Machine-learning estimates for real and hypothetical materials (not first-principles results)

With ML-r²SCAN, we obtain for amorphous Ir23Si77 (remark: a learned potential made the glass; the modulus is about 15% above a fully relaxed glass's) a Young's modulus of 122 GPa.
With ML-r²SCAN+rVV10, we obtain for amorphous (ZrO2)0.738(Bi2O3)0.07(PbO)0.096(TiO2)0.096 (remark: a learned potential made the glass) a Young's modulus of 106 GPa.
With ML-r²SCAN+rVV10, we obtain for amorphous Ti52Mg29Al19 oxynitride with 59% N (remark: a learned potential made the glass) a Young's modulus of 153 GPa.
Calculations on amorphous (In2O3)0.418(ZnO)0.383(GeO2)0.199 with ML-r²SCAN+rVV10 (remark: a learned potential made the glass) yield a Young's modulus of 100 GPa.
With ML-r²SCAN+rVV10, we obtain for amorphous (SiO2)0.708(MgO)0.267(B2O3)0.026 (remark: a learned potential made the glass) a Young's modulus of 73 GPa.
With ML-r²SCAN+rVV10, we obtain for amorphous B0.71Ba0.29O0.936N0.28 (remark: a learned potential made the glass) a Young's modulus of 44.7 GPa.
Calculations on amorphous Zr36La28Al21Ta15 oxynitride with 59% N with ML-r²SCAN+rVV10 (remark: a learned potential made the glass) yield a Young's modulus of 118 GPa.
Calculations on amorphous (Y2O3)0.524(La2O3)0.381(SiO2)0.095 with ML-r²SCAN+rVV10 (remark: a learned potential made the glass) yield a Young's modulus of 93 GPa.
With ML-r²SCAN+rVV10, we obtain for amorphous In10Se85S5 (remark: a learned potential made the glass) a Young's modulus of 15.2 GPa.
With ML-r²SCAN+rVV10, we obtain for amorphous (Ta2O5)0.4(TiO2)0.343(TeO2)0.229(Al2O3)0.029 (remark: a learned potential made the glass) a Young's modulus of 87 GPa.
Calculations on amorphous Zr41W26Ni17Mg16 with ML-r²SCAN (remark: a learned potential made the glass; the modulus is about 15% above a fully relaxed glass's) yield a Young's modulus of 89 GPa.
Calculations on amorphous Hf0.41Al0.32Zr0.24La0.03O1.515N0.207 with ML-r²SCAN+rVV10 (remark: a learned potential made the glass) yield a Young's modulus of 148 GPa.
Calculations on amorphous (TeO2)0.56(ZrO2)0.44 with ML-r²SCAN+rVV10 (remark: a learned potential made the glass) yield a Young's modulus of 62 GPa.
Calculations on amorphous Nb57Hf29Ta14 oxide with ML-r²SCAN+rVV10 (remark: a learned potential made the glass) yield a Young's modulus of 86 GPa.
Calculations on amorphous Co81Zr6B13 with ML-r²SCAN (remark: a learned potential made the glass; the modulus is about 15% above a fully relaxed glass's) yield a Young's modulus of 160 GPa.
Calculations on amorphous (SiO2)0.701(Ga2O3)0.299 with ML-r²SCAN+rVV10 (remark: a learned potential made the glass) yield a Young's modulus of 67 GPa.
With ML-r²SCAN+rVV10, we obtain for amorphous Al65Nb21Ga14 oxide (remark: a learned potential made the glass) a Young's modulus of 133 GPa.
With ML-r²SCAN+rVV10, we obtain for amorphous (La2O3)0.57(Al2O3)0.35(Ga2O3)0.08 (remark: a learned potential made the glass) a Young's modulus of 88 GPa.
Calculations on amorphous (Nb2O5)0.466(TiO2)0.473(Ta2O5)0.061 with ML-r²SCAN+rVV10 (remark: a learned potential made the glass) yield a Young's modulus of 82 GPa.
With ML-r²SCAN+rVV10, we obtain for amorphous Ta62Te18Hf11Al9 oxide (remark: a learned potential made the glass) a Young's modulus of 86 GPa.
Calculations on amorphous Ta0.78Sr0.14Sc0.08O1.059N0.767 with ML-r²SCAN+rVV10 (remark: a learned potential made the glass) yield a Young's modulus of 117 GPa.
Calculations on amorphous Zr47Ta11P21Mg21 with ML-r²SCAN (remark: a learned potential made the glass; the modulus is about 15% above a fully relaxed glass's) yield a Young's modulus of 102 GPa.
Calculations on amorphous (SiO2)0.71(Ga2O3)0.161(Bi2O3)0.129 with ML-r²SCAN+rVV10 (remark: a learned potential made the glass) yield a Young's modulus of 60 GPa.
With ML-r²SCAN+rVV10, we obtain for amorphous Ge14Sb25Se53S8 (remark: a learned potential made the glass) a Young's modulus of 17.6 GPa.
With ML-r²SCAN+rVV10, we obtain for amorphous (SnO2)0.77(SiO2)0.14(WO3)0.09 (remark: a learned potential made the glass) a Young's modulus of 104 GPa.
Calculations on amorphous Si0.54Al0.31Zr0.08Ca0.07O0.499N0.85 with ML-r²SCAN+rVV10 (remark: a learned potential made the glass) yield a Young's modulus of 176 GPa.
Calculations on amorphous (Ga2O3)0.29(GeO2)0.542(HfO2)0.168 with ML-r²SCAN+rVV10 (remark: a learned potential made the glass) yield a Young's modulus of 94 GPa.
With ML-r²SCAN, we obtain for amorphous Fe78Cr11B11 (remark: a learned potential made the glass; the modulus is about 15% above a fully relaxed glass's) a Young's modulus of 150 GPa.
Calculations on amorphous Si0.5Na0.5O0.789N0.307 with ML-r²SCAN+rVV10 (remark: a learned potential made the glass) yield a Young's modulus of 70 GPa.
With ML-r²SCAN+rVV10, we obtain for amorphous Ge31As36Te15Se18 (remark: a learned potential made the glass) a Young's modulus of 29.3 GPa.
Calculations on amorphous In7P5Te12Se76 with ML-r²SCAN+rVV10 (remark: a learned potential made the glass) yield a Young's modulus of 16.1 GPa.
Calculations on amorphous Ta63Hf25Ti12 oxide with ML-r²SCAN+rVV10 (remark: a learned potential made the glass) yield a Young's modulus of 104 GPa.